Machine-learning estimates, not calculations

According to surrogate r²SCAN+rVV10, hexagonal Hf5Ge3(10-10) with a cubic Ca(110) overlayer has a work of separation of 1.82 J m-2.

At the surrogate r²SCAN+rVV10 level, P-3m1 Zr5Te6(11-20) on P63/mmc TiSe(10-10) shows a work of separation of 1.15 J m-2.

At the surrogate r²SCAN+rVV10 level, cubic C(100) with a CsCl-type YbIn(110) overlayer (remark: this method failed a lab check: work of separation) shows a work of separation of 2.65 J m-2.

At the surrogate r²SCAN+rVV10 level, Cmcm Pd3S(110) on P6/mmm MgB2(10-11) shows a work of separation of 2.68 J m-2.

At the surrogate r²SCAN+rVV10 level, fcc Cu(100) with a hexagonal Ti2GaC(0001) overlayer shows a work of separation of 4.4 J m-2.

According to surrogate r²SCAN+rVV10, rock-salt KH(100) with a rhombohedral NaBiO3(0001) overlayer has a work of separation of 0.57 J m-2.

According to surrogate r²SCAN+rVV10, Fm-3m PbS(110) on P42/mnm RuIn3(101) has a work of separation of 1.09 J m-2.

According to surrogate r²SCAN+rVV10, I4/mcm W5Si3(101) on P63/mmc Er(10-10) has a work of separation of 3.69 J m-2.